pyrochlore Pb$_{2}$Ho$_{2}$O$_{7}$
functional: ML-r²SCAN, quasi-harmonic to first order
r²SCAN orientation-averaged coefficient of linear thermal expansion at 300 K: 9.6 10⁻⁶/K

RbSe2O6F (space group C2), (001) surface
functional: ML-r²SCAN+rVV10
IP: 8.04 eV

melt-quenched amorphous Pb$_{21.2}$Al$_{16.5}$Ta$_{4.7}$O$_{57.6}$
functional: ML-r²SCAN with HSE06's shift
remark: a learned potential made the glass; this method failed a lab check
estimated optical band gap (Tauc): 3.40 eV

rhombohedral Sr$_{3}$W$_{2}$O$_{9}$ (space group R$\bar{3}$c)
functional: ML-GW (G₀W₀@r²SCAN)
estimated bandgap: 5.70 eV

trigonal SrMg$_{5}$P$_{4}$ (space group P$\bar{3}$m1), neutral vacant Sr site, μ_Sr at the Sr-rich limit
functional: ML-r²SCAN+rVV10
formation energy: 5.40 eV

orthorhombic K$_{3}$Hg$_{8}$Ga$_{3}$ (100) surface (space group Immm)
functional: ML-r²SCAN+rVV10
electron work function: 3.38 eV

trigonal Li$_{7}$Ga$_{3}$C$_{18}$ (11$\bar{2}$0) surface (space group P3m1)
functional: ML-r2SCAN meta-GGA
electron work function: 3.61 eV

Y2VPt3Ti4 (space group P-4m2)
functional: ML-r2SCAN meta-GGA
bulk elastic modulus: 132 GPa

orthorhombic Ni$_{3}$Sr (100) surface (space group Pmmn)
functional: ML-r2SCAN meta-GGA
electron work function: 3.07 eV

In3GaTe4As2Pd2 (space group I-4m2), (001) surface, from the bulk band edges
functional: ML-HSE06 hybrid DFT
IP: 5.17 eV

cubic Ti$_{3}$N$_{4}$ (space group I$\bar{4}$3d), interstitial H atom
functional: ML-HSE06 hybrid DFT
remark: further charges may be stable
transition level ε(+1/0) measured from the VBM: 1.30 eV

triclinic H$_{29}$C$_{29}$N$_{5}$O$_{10}$ (space group P$\bar{1}$)
functional: ML-r²SCAN+rVV10
average electron effective mass: 12.7 mₑ

cubic LaScGaAl (space group F$\bar{4}$3m)
functional: ML-r2SCAN meta-GGA
bulk elastic modulus: 65 GPa

monolayer WSSe (S side down) on CoSi2(110)
functional: ML-r²SCAN+rVV10
W$_{ad}$ (unrelaxed): 0.57 J/m^2

rhombohedral KSbF$_{6}$ (space group R$\bar{3}$)
functional: ML-r²SCAN+rVV10
ΔE$_{f}$: -2.81 eV atom⁻¹

melt-quenched amorphous Ti$_{21.4}$Ge$_{8.9}$Nb$_{2.6}$O$_{67.1}$
functional: ML-r²SCAN+rVV10
remark: a learned potential made the glass
formation energy per atom: -2.82 eV atom⁻¹